Predictions of a model fitted to DFT for known or invented materials (not calculations).

amorphous Al0.6Ti0.4O1.7 on monolayer MoS2; ML-r2SCAN with hybrid band edges (remark: a learned potential made the glass; this method failed a lab check); conduction band offset ΔE_c (positive if lower in MoS2) 1.20 eV
amorphous Ta2O5-doped SiO2 (13 mol% Ta2O5); ML-r2SCAN+rVV10 (remark: a learned potential made the glass); ρ 3.47 g cm⁻³